According to ML-HSE06, V_{O} in yttrium scandium oxide (Y₃ScO₆) (space group R3̄, #148) (remark: further charges may be stable) has a transition level above valence band (+1/0) of 4.25 eV.
According to ML-r2SCAN with HSE06 band edges, Liᵢ in Zn₂MoO₄(TeO₃) (space group P2₁, #4) (remark: further charges may be stable) has a transition level above valence band (+1/0) of 3.81 eV.
At the ML-r2SCAN with HSE06 band edges level, At_{O} in CaAs₂O₆ (space group Cc, #9) (remark: further charges may be stable) shows a transition level above valence band (+1/0) of 3.35 eV.
According to ML-HSE06, Ga_{Mg} in magnesium gallium oxide (MgGa₂O₄) (space group Imma, #74) (remark: further charges may be stable) has a transition level above valence band (+1/0) of 4.53 eV.
According to ML-HSE06, Liᵢ in strontium gallium nitride (Sr₃GaN₃) (space group P6₃/m, #176) (remark: further charges may be stable) has a transition level above valence band (+1/0) of 1.41 eV.
At the ML-HSE06 level, B on Zn's site in ZnO (space group P63mc) (remark: further charges may be stable) shows a transition level above valence band (+1/0) of 2.50 eV.
According to ML-HSE06, V_{N} in ZnNi(CN)₄ (space group P4₂/mcm, #132) (remark: further charges may be stable) has a transition level above valence band (+1/0) of 2.11 eV.
According to ML-HSE06, F_{Se} in beryllium selenide (BeSe) (space group F4̄3m, #216) (remark: further charges may be stable) has a transition level above valence band (+1/0) of 2.82 eV.
At the ML-DD-RSH-CAM level, Liᵢ in lanthanum vanadium oxide (LaVO₄) (space group Cmcm, #63) (remark: further charges may be stable) shows a transition level above valence band (+1/0) of 4.75 eV.
According to ML-DD-RSH-CAM, O_{Se} in MoSeS (space group P6̄m2, #187) (remark: further charges may be stable) has a transition level above valence band (+1/0) of 0.01 eV.
According to ML-r2SCAN+rVV10 with HSE06 band edges, V_{Te} in barium telluride (BaTe) (space group Fm3̄m, #225) (remark: further charges may be stable) has a transition level above valence band (+1/0) of 2.22 eV.
According to ML-r2SCAN with HSE06 band edges, F on O's site in Y2Si2O7 (space group P21/c) (remark: further charges may be stable) has a transition level above valence band (+1/0) of 5.23 eV.
At the ML-HSE06 level, Siᵢ in CaMgSi₂P₄ (space group I4̄, #82) (remark: further charges may be stable) shows a transition level above valence band (+1/0) of 1.38 eV.
At the ML-HSE06 level, Pᵢ in Ca₅In₉Sb₂P₁₁ (space group P6₃mc, #186) (remark: further charges may be stable) shows a transition level above valence band (+1/0) of 0.17 eV.
According to ML-HSE06, Asᵢ in ordered GaAs₀.₅Sb₀.₅ (space group P4̄m2, #115) (remark: further charges may be stable) has a transition level above valence band (+1/0) of 0.19 eV.
At the ML-HSE06 level, V_{Ge} in ordered Mg₀.₅Cd₀.₅GeAs₂ (space group I4̄, #82) (remark: further charges may be stable) shows a transition level above valence band (+1/0) of 0.25 eV.
According to ML-r2SCAN with HSE06 band edges, Sᵢ in CuBS₂ (space group I4̄2d, #122) (remark: further charges may be stable) has a transition level above valence band (+1/0) of 0.43 eV.
According to ML-DD-RSH-CAM, In_{Ba} in barium magnesium telluride (Ba₄MgTe₅) (space group R3m, #160) (remark: further charges may be stable) has a transition level above valence band (+1/0) of 1.28 eV.
At the ML-r2SCAN with HSE06 band edges level, Hᵢ in titanium oxide (TiO₂) (space group C2/c, #15) (remark: further charges may be stable) shows a transition level above valence band (+1/0) of 4.06 eV.
At the ML-HSE06 level, Scᵢ in ScSbO₄ (space group P2₁/c, #14) (remark: further charges may be stable) shows a transition level above valence band (+1/0) of 3.98 eV.
At the ML-HSE06 level, Hᵢ in cesium chromium sulfide (CsCr₃S₃) (space group P6₃/m, #176) (remark: further charges may be stable) shows a transition level above valence band (+1/0) of 0.80 eV.
According to ML-r2SCAN with HSE06 band edges, F_{O} in barium oxide (BaO) (space group P6₃/mmc, #194) (remark: further charges may be stable) has a transition level above valence band (+1/0) of 3.79 eV.
According to ML-HSE06, Ni_{Zn} in BeZnSi₂P₄ (space group I4̄, #82) (remark: further charges may be stable) has a transition level above valence band (+1/0) of 0.11 eV.
At the ML-DD-RSH-CAM level, V_{O} in strontium aluminum oxide (SrAl₂O₄) (space group Pnma, #62) (remark: further charges may be stable) shows a transition level above valence band (+1/0) of 5.39 eV.
At the ML-r2SCAN with HSE06 band edges level, Zr on Ba's site in BaZrF6 (space group Cmme) (remark: further charges may be stable) shows a transition level above valence band (+1/0) of 7.49 eV.
At the ML-HSE06 level, V_{Sn} in zirconium tin tungsten oxide (Zr₈Sn₇WO₃₂) (space group P1̄, #2) (remark: further charges may be stable) shows a transition level above valence band (+1/0) of 0.58 eV.
At the ML-r2SCAN with HSE06 band edges level, Cl_{O} in Ac₇SiH₇O₉ (space group Cmce, #64) (remark: further charges may be stable) shows a transition level above valence band (+1/0) of 3.97 eV.
According to ML-HSE06, C_{Se} in calcium platinum selenide (Ca₅Pt₂Se₉) (space group P321, #150) (remark: further charges may be stable) has a transition level above valence band (+1/0) of 0.59 eV.
According to ML-r2SCAN+rVV10 with HSE06 band edges, Mg on Cd's site in Cd4Se3S (space group Pmn21) (remark: further charges may be stable) has a transition level above valence band (+1/0) of 0.01 eV.
At the ML-HSE06 level, Pᵢ in TeSnP₂ (space group I4̄2d, #122) (remark: further charges may be stable) shows a transition level above valence band (+1/0) of 0.30 eV.
At the ML-HSE06 level, V_{Sb} in zinc antimonide (ZnSb₂) (space group P2₁/c, #14) (remark: further charges may be stable) shows a transition level above valence band (+1/0) of 0.16 eV.
At the ML-HSE06 level, Mg_{Cu} in Cu₂ZnGeTe₃S (space group Cm, #8) (remark: further charges may be stable) shows a transition level above valence band (+1/0) of 0.48 eV.